| Compound | Symmetry | Case | Method | Remark | Result |
|---|---|---|---|---|---|
| monolayer PdSe2 on Ta2Se | - | - | ML-r2SCAN+rVV10 with HSE06 band edges | this method failed a lab check | electron barrier 0.60 eV |
| ZnGeAsP | Cc | Sb on Ge's site | ML-r2SCAN with HSE06 band edges | further charges may be stable | transition level above valence band (+1/0) 1.31 eV |